The material of interest, Li$_{2}$H$_{5}$F$_{7}$, has an ML-estimated melting point T_m of 309 K.

Moreover, BaNb2Cu2Se11 has an ML-estimated forbidden gap of 1.70 electron-volts.

Assume the ML-estimated static permittivity of KEu$_{2}$VCuO$_{7}$ is 11.2.

KGeCrTe3 is characterized by a room-temperature ML-estimated fundamental gap of 0.67 eV.